Machine-learning estimates, not calculations

ML-r2SCAN+rVV10 gives P6/mmm NdGa2(10-12) on Fd-3m LaPt2(100) a work of interfacial separation of 2.7 J/m².
ML-r2SCAN+rVV10 gives Ca (001)/B-terminated CuAl2-structured Ta2B (001) (remark: this method has passed no lab check, and failed one on pairs that react) a work of separation (WoS) of 2.33 J/m².
ML-r2SCAN+rVV10 predicts that V(110) on B-ended ZrB2(0001) (aluminium diboride structure) (remark: this method has passed no lab check, and failed one on pairs that react) has a work of separation (WoS) of 6.8 J/m².
ML-r2SCAN+rVV10 predicts that P63/mmc MnSb(10-10) on Cmcm BaZnOS(010) (remark: this method failed a lab check: work of separation) has a work of interfacial separation of 0.47 J/m².
ML-r2SCAN+rVV10 gives a Nd2O3 (01-11)/PdF4 (110) stack a work of interfacial separation of 2.86 J/m².
ML-r2SCAN+rVV10 gives a ZrS (001)/Ti3AlC (100) stack a work of interfacial separation of 2.34 J/m².
ML-r2SCAN+rVV10 gives P6/mmm VB2(10-12) on F-43m TiCoSb(110) (remark: this method failed a lab check: work of separation) a work of interfacial separation of 3.14 J/m².
ML-r2SCAN+rVV10 predicts that Pbcn Mo2C(010) on Pnma TlAgTe(100) (remark: this method failed a lab check: work of separation) has a work of interfacial separation of 1.78 J/m².
ML-r2SCAN+rVV10 gives Pm-3m TmTl(111) on Pm-3m TiTc(100) a work of interfacial separation of 3.28 J/m².
ML-r2SCAN+rVV10 gives a Fe (110)/Mo3Si (110) stack a work of interfacial separation of 4.78 J/m².
ML-r2SCAN+rVV10 gives Fm-3m Au(111) on Pm-3m ScPt3(100) a work of interfacial separation of 3.17 J/m².
ML-r2SCAN+rVV10 predicts that P-3m1 Ni2In3(0001) on R-3m RbNdO2(0001) (remark: this method failed a lab check: work of separation) has a work of interfacial separation of 0.5 J/m².
ML-r2SCAN+rVV10 gives Sn(100) on TiAl-ended Ti3AlC(001) (antiperovskite structure) (remark: this method has passed no lab check, and failed one on pairs that react) a work of separation (WoS) of 2.12 J/m².
ML-r2SCAN+rVV10 gives a TaGe2 (10-11)/AlGaN2 (010) [wurtzite (10-10)] stack (remark: this method failed a lab check: work of separation) a work of interfacial separation of 1.78 J/m².
ML-r2SCAN+rVV10 predicts that La(111) on ScN(001) (rock salt structure) (remark: this method failed its lab check) has a work of separation (WoS) of 1.52 J/m².
ML-r2SCAN+rVV10 gives R32 Ni3Se2(01-12) on Pbcn Mo2C(010) a work of interfacial separation of 2.85 J/m².
ML-r2SCAN+rVV10 predicts that an Al (100)/Ti3AlC (100) stack has a work of interfacial separation of 2.71 J/m².
ML-r2SCAN+rVV10 predicts that a CsCl (110)/CaS (100) stack has a work of interfacial separation of 0.42 J/m².
ML-r2SCAN+rVV10 gives La (001)/lithium metasilicate-structured Li2SiO3 (100) (remark: this method failed a lab check: a work of adhesion's change between two substrates) a work of separation (WoS) of 0.66 J/m².
ML-r2SCAN+rVV10 gives a NbAs (101)/Pa (110) stack a work of interfacial separation of 3.31 J/m².
ML-r2SCAN+rVV10 gives P4/mbm Nb3Si2(100) on Fm-3m TaC(100) a work of interfacial separation of 3.02 J/m².
ML-r2SCAN+rVV10 gives Zr (0001)/Ta-terminated CuAl2-structured Ta2B (001) (remark: this method has passed no lab check, and failed one on pairs that react) a work of separation (WoS) of 4.02 J/m².
ML-r2SCAN+rVV10 gives a Mo3B2 (201)/MgO (100) stack (remark: this method failed a lab check: work of separation) a work of interfacial separation of 0.88 J/m².
ML-r2SCAN+rVV10 predicts that Au (001)/spinel-structured ZnGa2O4 (001) (remark: this method failed a lab check: a work of adhesion's change between two substrates) has a work of separation (WoS) of 1.08 J/m².